{"formula": "ZrTe₃ on an AlN(0001̄) substrate", "xc": "ML-r2SCAN with HSE06 band edges", "remark": "this method failed a lab check", "barrier height ΦBn [eV]": 3.03}
{"formula": "ScGa3 on GaN(000-1)", "xc": "ML-r2SCAN with HSE06 band edges", "remark": "this method failed a lab check", "barrier height ΦBn [eV]": 0.75}
{"formula": "ZrNi₂Si₂ on an InGaP₂(001) substrate", "xc": "ML-r2SCAN with HSE06 band edges", "remark": "this method failed a lab check", "barrier height ΦBn [eV]": 0.85}
{"formula": "Zn on an O-terminated diamond(001) substrate", "xc": "ML-r2SCAN with HSE06 band edges", "remark": "this method failed a lab check", "barrier height ΦBn [eV]": 3.45}
{"formula": "PtSn₂ on a GaN(0001) substrate", "xc": "ML-r2SCAN with HSE06 band edges", "remark": "this method failed a lab check", "barrier height ΦBn [eV]": 0.94}
{"formula": "Ti2AlC on β-Ga2O3(001)", "xc": "ML-r2SCAN with HSE06 band edges", "remark": "this method failed a lab check", "barrier height ΦBn [eV]": -0.17}
{"formula": "YGa₂ on an InP(001) substrate", "xc": "ML-r2SCAN with HSE06 band edges", "remark": "this method failed a lab check", "barrier height ΦBn [eV]": 0.15}
{"formula": "HfMo₂ on an AlN(0001̄) substrate", "xc": "ML-r2SCAN with HSE06 band edges", "remark": "this method failed a lab check", "barrier height ΦBn [eV]": 1.21}
{"formula": "ZrAl3 on Ge(110)", "xc": "ML-r2SCAN with HSE06 band edges", "remark": "this method failed a lab check", "barrier height ΦBn [eV]": 0.47}
{"formula": "ScRu on AlSb(001)", "xc": "ML-r2SCAN with HSE06 band edges", "remark": "this method failed a lab check", "barrier height ΦBn [eV]": 0.85}
{"formula": "RhGa on InGaAs2(001)", "xc": "ML-r2SCAN with HSE06 band edges", "remark": "this method failed a lab check", "barrier height ΦBn [eV]": 0.00}
{"formula": "CoGa3 on Ge(001)", "xc": "ML-r2SCAN with HSE06 band edges", "remark": "this method failed a lab check", "barrier height ΦBn [eV]": 0.55}